Calculated results with some random noise added

Within approximate HSE06, Mg on Hf's site next to Ta on Hf's site in ferroelectric orthorhombic HfO2 (remark: the host may rearrange around Mg_Hf–Ta_Hf(+1); the host may rearrange around Mg_Hf(0)) is found to have an energy lowering upon pairing, Mg_Hf(0) + Ta_Hf(+1) → Mg_Hf–Ta_Hf(+1) of 0.76 eV.
F on O's site next to a vacancy of Ti in anatase TiO2 was studied in approximate HSE06 (remark: the host may rearrange around v_Ti(0)), where its pair binding energy for a Fermi level at mid-gap equals 0.77 eV.
Y on Al's site next to a vacancy of N in wurtzite AlN was studied in approximate HSE06 (remark: at or just beyond a band edge in HSE06), where its transition level above valence band (-2/-3) equals 5.47 eV.
The Mg_Zr-Mg_Zr complex in monoclinic ZrO2 was studied in approximate HSE06 (remark: the host may rearrange around Mg_Zr–Mg_Zr(-1)), where its energy released by the reaction Mg_Zr(-1) + Mg_Zr(0) → Mg_Zr–Mg_Zr(-1) equals 1.09 eV.
Interstitial Cl atoms in charge state +1 in BAs (F-43m) (zinc-blende) was studied in approximate HSE06, where its migration enthalpy (in all three dimensions) equals 1.72 eV.
The S_C-F_i pair in 4H-SiC (P63mc) was studied in approximate HSE06, where its binding energy of the complex formed via S_C(+2) + F_i(-1) → S_C–F_i(+1) equals 0.86 eV.
C on Ga's site next to interstitial N in hexagonal GaN was studied in approximate HSE06, where its binding energy (positive if they attract) (C_Ga(+1) + N_i(+1) → C_Ga–N_i(+2)) equals 1.52 eV.
Within approximate HSE06, the Mg monovacancy directly beside F occupying one O site in rock-salt MgO is found to have a binding energy (positive if they attract) (F_O(+1) + v_Mg(0) → F_O–v_Mg(+1)) of 0.73 eV.
A N_O substitution in HfZrO4 (Pc) (an ordered alloy) was studied in approximate HSE06, where its transition level above valence band (+2/+1) equals 1.86 eV.
C on S's site in bulk 2H-MoS2 was studied in approximate HSE06, where its 0/-1 level, VBM-referenced equals 0.55 eV.
Within approximate HSE06, P on C's site next to interstitial C in diamond (remark: P_C–C_i(+1) is lower with its parts further apart) is found to have a binding energy (attraction positive) for P_C(+1) + C_i(0) → P_C–C_i(+1) of 1.13 eV.
A single Ga atom replacing Si as a nearest neighbour of As substituting for Si in Si-I was studied in approximate HSE06, where its charge-neutral pair binding energy equals 2.38 eV.
Ca_int carrying total charge +2 in zinc-blende ZnS was studied in approximate r2SCAN, where its hopping barrier for long-range diffusion (in all three dimensions) equals 0.56 eV.
P atom at an interstitial site [-1] in ZnSe (zinc-blende) was studied in approximate r2SCAN, where its rate-limiting migration barrier (in all three dimensions) equals 0.5 eV.
Within approximate HSE06, Ge on La's site next to N on O's site in hexagonal La2O3 (remark: the host may rearrange around Ge_La–N_O(-2)) is found to have a pair binding energy at total charge -2 of 0.96 eV.
Li replacing an Al atom in α-Al2O3 (R-3c) was studied in approximate HSE06 (remark: the host may rearrange around Li_Al(+2); the host may rearrange around Li_Al(+1)), where its +2/+1 level, VBM-referenced equals -0.12 eV.
One C atom in place of a host N atom immediately neighbouring the C-on-N substitution in beta-Si3N4 (P63/m) was studied in approximate HSE06, where its ε(0/-2) referenced to the valence band edge equals 3.01 eV.
Si interstitial, q = +4 in In2O3 (Ia-3) (bixbyite) was studied in approximate r2SCAN, where its energy barrier for diffusion (excluding formation) (in all three dimensions) equals 2.21 eV.
Substitutional P on the Si sublattice paired with a H atom at an interstitial site in sinoite (Si2N2O) was studied in approximate HSE06, where its association energy for P_Si(-1) + H_i(-1) → P_Si–H_i(-2) equals -0.36 eV.
Within approximate HSE06, the N monovacancy immediately neighbouring the H_i defect in cubic BN (remark: the atom fills the vacancy; v_N–H_i can rearrange into a lower defect; v_N can rearrange into a lower defect) is found to have a binding energy for E_F pinned at the valence band's top of 1.81 eV.
Within approximate HSE06, a Si_Zn substitution beside gallium substituting for zinc in wurtzite ZnO is found to have a binding energy of the +3 complex of -0.97 eV.
Ni_int(+2) in rutile SnO2 (unpaired electrons: 2) was studied in approximate r2SCAN (remark: By the program's test, r2SCAN's top is a crossing of two electronic states, and not a smooth saddle), where its migration barrier (along [0 0 1]) equals 0.98 eV.
The 0 state of the Cr interstitial in litharge-type SnO (unpaired electrons: 2) was studied in approximate HSE06 (remark: At the lowest form or the saddle a carrier is only weakly bound, and spreads over much of the supercell; If the spin changes on the way, to 4 unpaired electrons, the barrier in r2SCAN in the smaller cell could be as low as 1.52 eV), where its migration energy (within the (0 0 1) plane) equals 2.23 eV.
The V_O-V_O complex in InGaZnO4 (P2/m) (an ordered alloy) was studied in approximate HSE06, where its binding energy associated with v_O(0) + v_O(+2) → v_O–v_O(+2) equals 0.68 eV.
Within approximate HSE06, platinum migration by the interstitial mechanism in YOF (R-3m) (rhombohedral, charge 0) is found to have a hopping barrier for long-range diffusion (within the (0 0 1) plane) of 1.61 eV.
Within approximate r2SCAN, substitutional Ta on the Ru sublattice diffusing with a Ru vacancy in hcp Ru is found to have a long-range migration barrier (in all three dimensions) of 2.61 eV.
The V_Cd-V_Cd complex in zinc-blende CdTe (F-43m) was studied in approximate HSE06 (remark: v_Cd–v_Cd can rearrange into a lower defect), where its -2/-3 level relative to the VBM equals 1.47 eV.
Within approximate HSE06, Cl on O's site next to Li on Ga's site in β-Ga2O3 is found to have a binding energy (positive if they attract) (Cl_O(+1) + Li_Ga(-1) → Cl_O–Li_Ga(0)) of 1.94 eV.
Within approximate HSE06, substitutional As on the Ge sublattice paired with a N atom occupying an O site in tetragonal GeO2 (remark: As_Ge–N_O(+6) may not be converged; the host may rearrange around As_Ge–N_O(+6); N_O(+5) can rearrange into a lower defect; N_O(+5) may not be converged; the host may rearrange around N_O(+5)) is found to have a binding energy for E_F pinned at the valence band's top of -0.7 eV.
Within approximate HSE06, S_O bound to a nearest-neighbour O vacancy carrying total charge +2 in hafnon, HfSiO4 is found to have a migration barrier (in all three dimensions) of 2.08 eV.
Within approximate r2SCAN, Zr on Ti moving with a neighbouring V_Ti in TiN (Fm-3m) (rock-salt) is found to have a migration enthalpy (in all three dimensions) of 4.3 eV.
Within approximate HSE06, one Al atom in place of a host Sc atom adjacent to substitutional Al on the Sc site in bixbyite Sc2O3 is found to have a binding energy (positive if they attract) (Al_Sc(-1) + Al_Sc(0) → Al_Sc–Al_Sc(-1)) of -0.26 eV.